Within ML-r2SCAN with HSE06's shift, amorphous As10Sn61Se29 (remark: a learned potential made the glass; this method failed a lab check) is found to have an estimated Tauc bandgap Eg of 0.27 eV.

amorphous Si61Mg34Nb5 oxide was studied in ML-r2SCAN with HSE06's shift (remark: a learned potential made the glass; this method failed a lab check), where its estimated Tauc bandgap Eg equals 5.00 eV.

Within ML-r2SCAN with HSE06's shift, amorphous (Y2O3)0.484(ZrO2)0.387(Ta2O5)0.129 (remark: a learned potential made the glass; this method failed a lab check) is found to have an estimated Tauc bandgap Eg of 5.09 eV.

amorphous Hf0.72Y0.22Al0.06O0.74N0.74 was studied in ML-r2SCAN with HSE06's shift (remark: a learned potential made the glass; this method failed a lab check), where its estimated Tauc bandgap Eg equals 3.28 eV.